| Crystal | Symmetry | Case | Method | Remark | Result |
|---|---|---|---|---|---|
| Mg4Ga2GeB2O12 | R3 | - | ML-DFT (r2SCAN) | - | total (electronic + ionic) dielectric constant 9.3 |
| Y5Si3 on top of CdTe(001) | - | - | ML-DFT (r2SCAN) | - | interfacial energy γ -0.76 J/m² |
| amorphous SiO2/HfO2 with an oxide layer of 50% Li and 50% Sc | - | - | ML-DFT (r2SCAN) | a learned potential made the glass; this method failed a lab check; the HfO2 is largely crystalline | change in threshold voltage -0.590 V |
| α-B6O(01-12)/Mg4Sb2O(001) (I4/mmm) heterojunction | - | - | ML-r2SCAN+rVV10 with HSE06 band edges | - | valence band step from Mg4Sb2O to B6O -1.09 eV |
| Ba2Mg6Zn4Si3N12 | P-4 | - | ML-DD-RSH-CAM with spin-orbit coupling | - | estimated energy gap 3.72 eV |
| LiCa2ClO6 (010) | P21/c | from the bulk band edges | ML-DFT (r2SCAN) | - | ionization potential 6.96 eV |
| Hf-Zr-Ta-O glass (cation ratio Hf:Zr:Ta = 68:24:8) | - | - | ML-r2SCAN with HSE06's shift | a learned potential made the glass; this method failed a lab check | estimated Tauc gap 5.09 eV |
| NbIr on top of α-Ga2O3(0001) | - | - | ML-r2SCAN with HSE06 band edges | this method failed a lab check | electron injection barrier 0.54 eV |
| Sr2AlNbO6 | Fm-3m | temperature: 300 K | ML-DFT (r2SCAN) | - | isotope-pure lattice thermal conductivity (LTC) 8.9 W/(m·K) |
| Si2TeMoO4F10 | P63 | O_Mo + Mo_O antisite pair, charge: 0 | ML-r2SCAN+rVV10 | - | formation energy of a close antisite pair 7.59 eV |
| amorphous SiO2/HfO2 with a mixed-oxide dipole layer (75% Tb, 25% W) | - | - | ML-DFT (r2SCAN) | a learned potential made the glass; this method failed a lab check; the HfO2 is largely crystalline | change in threshold voltage -0.287 V |
| IrSi on top of N-terminated diamond(111) | - | - | ML-r2SCAN with HSE06 band edges | this method failed a lab check | electron injection barrier 1.26 eV |
| Pt(001) on Mo2C(110) (ζ-Fe2N structure) | - | - | ML-r2SCAN+rVV10 | this method failed a lab check | work of separation 4.77 J/m² |
| FeSn2GeS4 | P1 | temperature: 300 K | ML-DFT (r2SCAN) | - | isotope-pure lattice thermal conductivity (LTC) 3.7 W/(m·K) |
| ordered CdSe0.875S0.125 | F-43m | - | ML-r2SCAN+rVV10 | - | estimated energy gap 1.06 eV |
| Fe-H-Ta-Si glass (23 at.% H, 9 at.% Ta and 6 at.% Si, balance Fe) | - | - | ML-DFT (r2SCAN) | a learned potential made the glass | density (d) 8.31 g/cm³ |
| Hf4InBi4Pd | Amm2 | - | ML-DFT (r2SCAN) | - | estimated energy gap 0.00 eV |
| Nb2O5 | C2/c | F_O, in the growth environment that most promotes this defect | ML-r2SCAN with HSE06 band edges | further charges may be stable | defect formation enthalpy with the Fermi energy at midgap -1.16 eV |
| VAg | Cmme | - | ML-DFT (r2SCAN) | - | estimated energy gap 0.00 eV |
| Ca-Ti-La-O glass (cation ratio Ca:Ti:La = 50:31:19) | - | - | ML-r2SCAN+rVV10 | a learned potential made the glass | energy of formation -3.39 eV atom⁻¹ |
| AgTiO(AsO4) | P-62c | K_Ag | ML-r2SCAN with HSE06 band edges | further charges may be stable | E(+/0) - E_VBM 0.82 eV |
| Ni3Ge2Si | I4/mmm | - | ML-r2SCAN, quasi-harmonic to first order | - | average linear CTE at room temperature (r2SCAN) 12.0 ppm/K |
| TlIn2GaSe4 (001) | I222 | from the bulk band edges | ML-DFT (r2SCAN) | - | ionization potential 4.70 eV |
| NaBaAs | P-62m | - | ML-hybrid DFT (HSE06) | - | estimated energy gap 1.39 eV |
| Al-Si-K-O glass (cation ratio Al:Si:K = 48:35:17) | - | - | ML-r2SCAN with HSE06's shift | a learned potential made the glass; this method failed a lab check | estimated Tauc gap 6.01 eV |
| CaCdVO3Te (101) | P21 | - | ML-DFT (r2SCAN) | - | surface formation energy 0.48 J/m² |
| AlGe8As | R-3m | - | ML-DFT (r2SCAN) | - | bulk elastic modulus 72 GPa |
| Sc3TiC2Se2 (01-12) | P-3m1 | - | ML-DFT (r2SCAN) | - | work function 3.74 eV |
| Y3Ga5Al6 | Pmmn | - | ML-DFT (r2SCAN) | - | heat of formation -0.47 eV atom⁻¹ |
| orthorhombic CaSO4(001)/In2Te3(10-10) (P61) heterojunction, coincidence cell 2 | - | - | ML-r2SCAN+rVV10 with HSE06 band edges | - | valence band step from In2Te3 to CaSO4 -3.32 eV |
| crystalline Ta3RuC4 in contact with a-ZrO2 | - | - | ML-DFT (r2SCAN) | a learned potential made the glass; this method failed a lab check | Φm,eff 4.05 eV |
| glassy W-B-Ir-Mo (27 at.% B, 16 at.% Ir and 7 at.% Mo, balance W) | - | - | ML-DFT (r2SCAN) | a learned potential made the glass | energy of formation 0.04 eV atom⁻¹ |